Machine-learning estimates, not calculations

According to estimated HSE06, a vacancy of O next to interstitial Mn in alpha-Al2O3 in R-3c has a pair binding energy (Va_O⁺² + Mn_i⁺³ → (Va_O–Mn_i)⁺⁵, isolated defects minus complex) of -1.65 eV. According to ML-estimated r²SCAN, Ta migration by the interstitial mechanism in GaN in P63mc (wurtzite, charge +5) has a migration barrier of 1.88 eV. At the ML-HSE06 level, the Li interstitial adjacent to the Li interstitial in CuAu-I ordered In0.5Ga0.5As in P-4m2 (an ordered alloy) shows a pair binding energy (Li_i⁺¹ + Li_i⁺¹ → (Li_i–Li_i)⁺², isolated defects minus complex) of -0.29 eV. According to estimated HSE06, Ti substituting for Hf adjacent to the Mn interstitial in baddeleyite-type HfO2 has a pair binding energy (Ti_Hf⁻² + Mn_i⁻¹ → (Ti_Hf–Mn_i)⁻³, isolated defects minus complex) of 0.03 eV. According to surrogate HSE06, F substituting for O adjacent to the Li interstitial in alpha-quartz GeO2 has a pair binding energy (Fermi level at the host's own trapped hole's level, isolated defects minus complex) of -0.62 eV. At the ML-HSE06 level, Ge substituting for Ga adjacent to Se substituting for O in monoclinic Ga2O3 (remark: shallow levels aren't counted) shows a (+3/+1) CTL below the CBM of 3.21 eV. At the ML-estimated r²SCAN level, vanadium migration by the interstitial mechanism in ZrO2 in P21/c (monoclinic, charge +2) shows a migration barrier of 2.76 eV. According to surrogate r²SCAN, diffusion of interstitial Si in rutile SnO2 (q=0) has a migration barrier of 0.94 eV. According to ML-estimated HSE06, O substituting for Te adjacent to Ti substituting for Zn in ZnTe (zinc telluride) (remark: shallow levels aren't counted) has a (0/-1) CTL below the CBM of 0.06 eV. According to surrogate HSE06, substitutional Hf adjacent to the C interstitial in Si has a pair binding energy (Hf_Si⁰ + C_i⁰ → (Hf_Si–C_i)⁰, isolated defects minus complex) of 0.74 eV. According to ML-estimated HSE06, substitutional C adjacent to substitutional Te in Ge (remark: shallow levels aren't counted) has a (+1/0) CTL above the VBM of 0.5 eV. According to ML-HSE06, substitutional S adjacent to substitutional Y in diamond (C) has a pair binding energy (S_C⁺¹ + Y_C⁻¹ → (S_C–Y_C)⁰, isolated defects minus complex) of 2.27 eV. At the ML-estimated HSE06 level, a vacancy of O next to interstitial Li in wurtzite ZnO in P63mc (remark: shallow levels aren't counted) shows a (+3/+1) CTL above the VBM of 1.14 eV. At the estimated HSE06 level, diffusion of interstitial Ba in cuprite Cu2O (q=+2) shows a migration barrier of 0.51 eV. According to surrogate HSE06, As substituting for N adjacent to P substituting for Si in β-Si3N4 (remark: shallow levels aren't counted) has a (+1/-1) CTL above the VBM of 3.49 eV. According to estimated HSE06, a vacant As site adjacent to the Li interstitial in GaAs (gallium arsenide) has a pair binding energy (Va_As⁺¹ + Li_i⁺¹ → (Va_As–Li_i)⁺², isolated defects minus complex) of 0.24 eV. At the surrogate HSE06 level, a vacant O site adjacent to the vanadium interstitial in sinoite (Si2N2O) (remark: shallow levels aren't counted) shows a (0/-1) CTL below the CBM of 1.81 eV. According to surrogate HSE06, La substituting for Mo adjacent to Li substituting for Mo in 2H-MoS2 has a pair binding energy (La_Mo⁻¹ + Li_Mo⁻¹ → (La_Mo–Li_Mo)⁻², isolated defects minus complex) of 1.01 eV. According to ML-predicted r²SCAN, migration of the S_F–Va_F pair in fluorite-type CaF2 (q=0) has a migration barrier of 1.76 eV. According to surrogate HSE06, Li on Ti's site next to a vacancy of Ti in anatase TiO2 in I41/amd has a pair binding energy (Fermi energy at mid-gap, isolated defects minus complex) of 0.49 eV. According to ML-estimated HSE06, P on O's site next to interstitial Li in bixbyite In2O3 in Ia-3 (remark: shallow levels aren't counted) has a (+4/+2) CTL above the VBM of 1.36 eV. According to ML-predicted HSE06, the Li interstitial adjacent to the N interstitial in 2H-WS2 in P6_3/mmc (remark: shallow levels aren't counted) has a (+2/+1) CTL below the CBM of 1.49 eV. According to ML-estimated HSE06, Hf on La's site next to Hf on La's site in hexagonal La2O3 in P-3m1 has a pair binding energy (Hf_La⁻¹ + Hf_La⁻¹ → (Hf_La–Hf_La)⁻², isolated defects minus complex) of 0.34 eV. At the ML-estimated HSE06 level, Sc substituting for Ti adjacent to the Mn interstitial in tetragonal SrTiO3 in I4/mcm shows a pair binding energy (Sc_Ti⁻¹ + Mn_i⁺⁴ → (Sc_Ti–Mn_i)⁺³, isolated defects minus complex) of 0.29 eV. At the estimated HSE06 level, Mg on W's site next to Ti on W's site in 2H-WSe2 in P63/mmc (remark: shallow levels aren't counted) shows a (-1/-2) CTL above the VBM of 0.8 eV. According to estimated HSE06, B substituting for Si adjacent to the Li interstitial in 4H-SiC has a pair binding energy (Fermi energy at the valence band edge, isolated defects minus complex) of 0.99 eV. According to surrogate HSE06, Cd substituting for Ga adjacent to Li substituting for Zn in InGaZnO4 (indium gallium zinc oxide) in P2/m (an ordered alloy) (remark: shallow levels aren't counted) has a (+1/0) CTL above the VBM of 0.33 eV. At the ML-r²SCAN level, migration of the O_Ni–Va_Ni pair in fluorite-type NiSi2 shows a migration barrier of 2.88 eV. According to ML-HSE06, C substituting for O adjacent to Ti substituting for La in rhombohedral perovskite LaAlO3 has a pair binding energy (C_O⁺⁶ + Ti_La⁺¹ → (C_O–Ti_La)⁺⁷, isolated defects minus complex) of 0.46 eV. At the surrogate HSE06 level, Zr substituting for Si adjacent to the Cr interstitial in α-quartz SiO2 in P3_221 shows a pair binding energy (Zr_Si⁰ + Cr_i⁻¹ → (Zr_Si–Cr_i)⁻¹, isolated defects minus complex) of 1 eV. At the ML-predicted r²SCAN level, diffusion of interstitial Br in orthorhombic YF3 (q=+3) shows a migration barrier of 1.57 eV. According to ML-predicted HSE06, a B-on-N antisite defect adjacent to Cu substituting for B in h-BN in P6_3/mmc (remark: shallow levels aren't counted) has a (-1/-2) CTL above the VBM of 4.33 eV.